Compound  Functional  Remark  Result
ReO3 on β-Ga2O3(001)  ML-DFT (r2SCAN)  -  interface energy 1.08 J/m²
interface between Ti3Ir and ZnO(10-10)  ML-r²SCAN with HSE06 band edges  this method failed a lab check  electron barrier -0.25 eV